Machine-learning estimates, not calculations

| Crystal | Functional | Remark | Result |
|---|---|---|---|
| P63/mmc Ti2GaN(0001) on R-3m RbSmO2(0001) | ML-r²SCAN+rVV10 | this method failed a lab check: work of separation | work of separation per unit area 0.45 J/m^2 |
| Na(100) [Im-3m]/Pt2B(0001) [P6_3/mmc] | ML-r²SCAN+rVV10 | - | work of separation per unit area 1.89 J/m^2 |
| TmIn3(110) [Pm-3m]/ScPt(110) [Pm-3m] | ML-r²SCAN+rVV10 | - | work of separation per unit area 2.3 J/m^2 |
| Sn(101) [I4_1/amd]/MoO2(100) [P2_1/c] | ML-r²SCAN+rVV10 | - | work of separation per unit area 0.84 J/m^2 |
| P4/mmm MnGa(001) on P-1 CaGe2O5(010) | ML-r²SCAN+rVV10 | this method failed a lab check: work of separation | work of separation per unit area 1.82 J/m^2 |
| Pb(111) [Fm-3m]/PtSi(011) [Pnma] | ML-r²SCAN+rVV10 | - | work of separation per unit area 1.46 J/m^2 |
| RbF(100) [Fm-3m]/LaSF(001) [P4/nmm] | ML-r²SCAN+rVV10 | - | work of separation per unit area 0.31 J/m^2 |
| Pm-3m Ni3Ge(111) on I4/mmm MoSi2(101) | ML-r²SCAN+rVV10 | - | work of separation per unit area 3.87 J/m^2 |
| Co(0001) [P6_3/mmc]/CuAl(11-2) [C2/m] | ML-r²SCAN+rVV10 | - | work of separation per unit area 3.37 J/m^2 |
| P31c Ge3N4(10-10) on Fm-3m PbF2(110) | ML-r²SCAN+rVV10 | - | work of separation per unit area 1.3 J/m^2 |
| SrMg(110) [Pm-3m]/TiRu(100) [Pm-3m] | ML-r²SCAN+rVV10 | - | work of separation per unit area 2.74 J/m^2 |
| Pm-3m SmRh(100) on Pm-3m RbCaF3(100) | ML-r²SCAN+rVV10 | this method failed a lab check: work of separation | work of separation per unit area 1.07 J/m^2 |
| Pm-3m ScRh3(100) on P-43m Cu3VSe4(100) | ML-r²SCAN+rVV10 | this method failed a lab check: work of separation | work of separation per unit area 2.08 J/m^2 |
| Be(0001) [P6_3/mmc]/NbAu2(10-11) [P6/mmm] | ML-r²SCAN+rVV10 | - | work of separation per unit area 3.39 J/m^2 |
| ZrS(001) [P4/nmm]/PdGe(101) [Pnma] | ML-r²SCAN+rVV10 | - | work of separation per unit area 0.91 J/m^2 |
| Fd-3m YIr2(110) on Pm-3m PrMg(110) | ML-r²SCAN+rVV10 | - | work of separation per unit area 3.52 J/m^2 |
| BaPd(111) [Cmcm]/ZrSi2(021) [Cmcm] | ML-r²SCAN+rVV10 | - | work of separation per unit area 1.93 J/m^2 |
| Sb(0001) in contact with V-terminated V3Si(111) | ML-r²SCAN+rVV10 | this method has passed no lab check, and failed one on pairs that react | interface separation energy 2.57 J/m^2 |
| Bi2O2Se(112) [I4/mmm]/NdSF(001) [P4/nmm] | ML-r²SCAN+rVV10 | - | work of separation per unit area 0.5 J/m^2 |
| Pd3Sn(110) [Pm-3m]/KI(110) [Fm-3m] | ML-r²SCAN+rVV10 | this method failed a lab check: work of separation | work of separation per unit area 0.85 J/m^2 |
| Ca3V2O8(201) [C2/m]/Ga2O3(01-12) [R-3c] | ML-r²SCAN+rVV10 | - | work of separation per unit area 1.19 J/m^2 |
| NbTe4(100) [P4/mcc]/Ti5Se4(110) [I4/m] | ML-r²SCAN+rVV10 | - | work of separation per unit area 0.81 J/m^2 |
| Mo2C(010) [Pbcn]/ZrW2(111) [Fd-3m] | ML-r²SCAN+rVV10 | - | work of separation per unit area 5.37 J/m^2 |
| Fd-3m YRh2(110) on Pnma Sr3SiO(100) | ML-r²SCAN+rVV10 | this method failed a lab check: work of separation | work of separation per unit area 2.2 J/m^2 |